Calculated results with some random noise added

4H-SiC (P63mc), nearest-neighbor pair of a C interstitial and an Al atom occupying a Si site by approximate HSE06 => pair binding energy for a Fermi level at the conduction band's bottom -0.44 eV